Crystal & Functional & Remark & n-type Schottky barrier height [eV] \\
\hline
cubic NdPt$_{2}$(110)/tetragonal BaMoO$_{4}$(001) interface & ML-r²SCAN+rVV10 with HSE06 band edges & this method failed a lab check; 4f levels left out & 0.88 \\